O14 Sc1 Ta5 [C2, monoclinic] by ML-r2SCAN and HSE06 => static dielectric constant 43.9
Al1 Ga1 Mg1 N4 Si1 [P21/m, monoclinic] by ML-DD-r2SCANH => estimated energy band gap 5.44 eV
NbSe2/single-layer GeS by ML-r2SCAN+rVV10 => rigid work of separation 0.34 J/m²
InGaP (In content 6.25%)/In0.25Al0.375Ga0.375As0.375P0.625 heterostructure, strained to GaAs (110) by ML-HSE06 + spin-orbit coupling (remark: this method failed a lab check) => hole barrier from the first layer into the second layer 0.12 eV
H-doped Mo at 850 K by ML-r²SCAN => Gibbs energy of GB segregation -0.80 eV
Ag1 In1 O1 S1 [I212121, orthorhombic] by ML-HSE06 => high-frequency relative permittivity 5.55
Al6 In1 Mg2 [C2/m, monoclinic] by ML-r²SCAN => formation energy 0.06 eV/atom
S2 Sn1(100) [Fd-3m, cubic], from the bulk band edges by ML-r²SCAN => VBM depth below vacuum 6.67 eV
Tl(10-10)/single-layer MoSe2 by ML-r2SCAN+rVV10 => rigid work of separation 0.43 J/m²
Pd2MnSi [Fm-3m], (110) surface by ML-RPBE => DFT-RPBE adsorption energy E_ads of N 0.07 eV
Ca4 Ga6 O13(211) [Pnma, orthorhombic] by an ML model of the study of adsorption in HSE06+D4 (starting from r2SCAN's structures) => E_ads of N2 (HSE06+D4) 1.47 eV
Ge1 O11 Ta4 [R32, rhombohedral] by ML-HSE06 => estimated energy band gap 4.00 eV
Au1 Ga2 Mo3 Sn4 Sr6 [P-4m2, tetragonal] by ML-r²SCAN => estimated energy band gap 0.00 eV
amorphous Ge11Sb23Te66 by ML-r2SCAN+D3 (remark: a learned potential made the glass) => energy of formation 0.02 eV/atom
Al1 Li1 S2(102) [I-42d, tetragonal] by an ML model of the study of adsorption in HSE06 (starting from r2SCAN's structures) => HSE06 adsorption energy of CO -0.37 eV
Al2 Pd9 V1 [P4/mmm, tetragonal] by ML-r²SCAN => formation energy -0.51 eV/atom
Al6 C4 Cr1 Nd1 Re6 Zr11 [P1, triclinic] by ML-r²SCAN (remark: 4f levels left out) => estimated energy band gap 0.00 eV
As6 O24 Sr1 Zr4 [R-3, rhombohedral], Mo-on-As substitution (Mo_As), in the growth regime where the defect forms most readily by ML-r2SCAN with HSE06 band edges (remark: further charges may be stable) => formation energy for EF in the middle of the band gap 0.32 eV
amorphous Si77Ge8Zn9Al6 oxide by ML-r2SCAN with HSE06's shift (remark: a learned potential made the glass; this method failed a lab check) => estimated Tauc-plot optical bandgap 5.76 eV
Ge5 V3(100) [Pnna, orthorhombic] by ML-r²SCAN => CO adsorption energy (r2SCAN) -1.67 eV
MgO(100) covered by Ba3SiO5(112) by ML-r2SCAN+rVV10 (remark: this method failed a lab check) => work of separation 0.49 J/m²
Pa4HfV4Ge3O28 [R3] by ML-HSE06 => estimated energy band gap 4.47 eV
Ag1 Ba1 S2 Se1 Y1(010) [Cmcm, orthorhombic], from the bulk band edges by ML-HSE06 => VBM depth below vacuum 3.22 eV
Sb1 Sc7 [Fm-3m, cubic] by ML-r²SCAN => room-temperature resistivity 91 μΩ-cm